Q: What does ML-r²SCAN with HSE06 band edges give for a Se_P center in P5 Y1 in P21/m (remark: further charges may be stable)?
A: The (+/0) donor level above the valence band is 0.65 eV.

Q: What does ML-HSE06 hybrid DFT give for a F_S center in Hf1 S3 in P21/m (remark: further charges may be stable)?
A: The (+/0) donor level above the valence band is 1.89 eV.

Q: What does ML-r²SCAN with HSE06 band edges give for a La_Ba center in Ba1 O10 Sc2 Si3 in P21/m (remark: further charges may be stable)?
A: The (+/0) donor level above the valence band is 5.60 eV.

Task: estimate the ML-DD-RSH-CAM result for P vacancy in Sr3Ge2P4 in P21/c (remark: further charges may be stable).
Answer: (+/0) donor level above the valence band 1.55 eV